Formula	Space group	System	Functional	Swap energy ΔE_swap for two nearby atoms [eV]
SbB2O4F	P32	B and O on each other's sites, charge: 0	ML-r²SCAN	8.31
Ni₂TiO₄	No. 227	Ti–Ni exchange defect, charge: 0	ML-r²SCAN+U	1.37
La₂SnGeN₄	No. 31	Ge–Sn exchange defect, charge: 0	ML-r²SCAN	1.47
SrCaB₂O₅	No. 61	B–Ca exchange defect, charge: 0	ML-r²SCAN	4.17